Machine-learning estimates, not calculations

Compound, Theory, Work of separation [J/m²]
ZrPtGe(001) (Pnma)/ZrSi(010) (Cmcm), estimated r2SCAN+rVV10, 2.9
BaTe3(001) (P-42_1m)/NaInS2(10-14) (R-3m), estimated r2SCAN+rVV10, 0.3